Estimated by a model fitted to DFT

formula & system & functional & remark & energy of the +1/0 transition above the valence band top [eV] \\
\hline
m-HfO2 & Sc on Hf's site next to Si on Hf's site & estimated HSE06 & shallow levels aren't counted & 0.5 \\